Machine-learning estimates, not calculations

tetragonal SrTiO3 in I4/mcm, first-neighbour pair formed by the Cl-on-O substitution and substitutional Mg on the Ti site by ML-predicted HSE06 => pair binding energy at total charge +1 0.35 eV
rock-salt MgO, complex of indium at a magnesium site and a V_Mg vacancy by estimated HSE06 => reaction energy gain for In_Mg(+1) + v_Mg(0) → In_Mg–v_Mg(+1) 0.23 eV
HfZrO4 in Pc, C_Zr-Cr_i pair, an ordered alloy by estimated HSE06 => binding energy at E_F = the conduction band's bottom 1.77 eV
cubic diamond (C), Cu on C's site next to interstitial Co by ML-estimated HSE06 => binding energy (positive if they attract) (Fermi level at the valence band's top) 1.58 eV
α-Al2O3 in R-3c, Sn_Al substitutional defect in the first coordination shell of the I-on-O substitution by ML-estimated HSE06 => association energy for I_O(+3) + Sn_Al(+1) → I_O–Sn_Al(+4) -1.1 eV
wurtzite AlN in P63mc, As substituting for N next to a C atom occupying a N site by estimated HSE06 => binding energy (positive if they attract) (As_N(+1) + C_N(+1) → As_N–C_N(+2)) 1.78 eV
wurtzite GaN, Ca at a Ga site next to K at a Ga site by estimated HSE06 => charge-conserving binding energy for Ca_Ga(-1) + K_Ga(0) → Ca_Ga–K_Ga(-1) 0.46 eV
bixbyite In2O3, S atom occupying an O site beside C replacing an O atom by ML-estimated HSE06 => binding energy with pair and constituents neutral 0.86 eV
β-Ga2O3 in C2/m, one Cd atom in place of a host Ga atom paired with Cu substituting for Ga at nearest-neighbour distance by ML-estimated HSE06 => energy lowering upon pairing, Cd_Ga(-1) + Cu_Ga(0) → Cd_Ga–Cu_Ga(-1) 0.23 eV
HfO2 in Pca21, carbon on the oxygen site next to cadmium in place of one hafnium atom by ML-predicted HSE06 => fixed-charge binding energy (q = -2) 0.62 eV
2H-MoS2, Be_i interstitial next to a Cu_i interstitial by ML-estimated HSE06 => E_B (neutral) 0.86 eV
zinc-blende SiGe in F-43m, substitutional Ba on the Si site in the first coordination shell of interstitial Fe, an ordered alloy by estimated HSE06 => binding energy (positive if they attract) (between neutral defects) 0.71 eV
bixbyite Sc2O3, Ba on Sc's site next to Cu on Sc's site by estimated HSE06 => binding energy of the pair in charge state -2 0.45 eV
rutile SnO2, N occupying one O site and a single Cl atom replacing O on neighbouring sites by ML-estimated HSE06 => binding energy for Cl_O(+1) + N_O(0) → Cl_O–N_O(+1) 0.13 eV
zinc-blende GaP, Cu_Ga substitutional defect directly beside a single Te atom replacing P by ML-estimated HSE06 => binding energy when E_F lies at the valence band's top 0.54 eV
tetragonal SnO, Hf on Sn's site next to Sb on Sn's site by ML-HSE06 => binding energy (positive if they attract) (Hf_Sn(0) + Sb_Sn(+1) → Hf_Sn–Sb_Sn(+1)) 0.06 eV
wurtzite ZnO in P63mc, Na on Zn's site next to interstitial Cr by surrogate HSE06 => binding energy with pair and constituents neutral 3.23 eV
argutite (GeO2), Si on Ge's site next to Sr on Ge's site by ML-HSE06 => binding energy (positive if they attract) (Si_Ge(0) + Sr_Ge(-2) → Si_Ge–Sr_Ge(-2)) 0.21 eV
h-BN in P63/mmc, Sr-on-B substitution paired with one Si atom in place of a host B atom at nearest-neighbour distance by ML-predicted HSE06 => reaction energy gain for Si_B(-1) + Sr_B(-1) → Si_B–Sr_B(-2) 0.63 eV
rhombohedral LaAlO3, Lu atom occupying a La site beside substitutional C on the La sublattice by ML-HSE06 => binding energy evaluated at the conduction band's bottom 0.27 eV
zinc-blende GaAs, Cu_Ga-Y_Ga complex by ML-estimated HSE06 => energy lowering upon pairing, Cu_Ga(-2) + Y_Ga(0) → Cu_Ga–Y_Ga(-2) 0.08 eV
orthorhombic Si2N2O, Ta-on-Si substitution in the first coordination shell of the O_N substitutional defect by ML-HSE06 => energy gain upon O_N(0) + Ta_Si(0) → O_N–Ta_Si(0) 2.38 eV
zinc-blende ZnSe in F-43m, nearest-neighbor pair of Ti on the Zn site and P in place of one Se atom by ML-HSE06 => stabilization energy of the pair in P_Se(-1) + Ti_Zn(+1) → P_Se–Ti_Zn(0) 0.74 eV
α-quartz SiO2, C interstitial paired with an O_i interstitial by estimated HSE06 => binding energy (positive if they attract) (Fermi level at mid-gap) 4.18 eV